Machine-learning estimates, not calculations

1. hexagonal TiB₂(0001)/hexagonal Hf₅Si₃(0001) interface: estimated r²SCAN+rVV10 ideal work of separation (W_sep) 4.8 J/m^2
2. Fm-3m Cs2PbCl6(100) on P3121 Te(10-10): estimated r²SCAN+rVV10 ideal work of separation (W_sep) 0.15 J/m^2
3. tetragonal BiOI(001)/cubic Rb₃AuO(100) interface: estimated r²SCAN+rVV10 ideal work of separation (W_sep) 0.34 J/m^2
4. Fe(110) on GaN(11−20) (wurtzite structure): estimated r²SCAN+rVV10 (remark: this method failed its lab check) separation work 2.65 J/m^2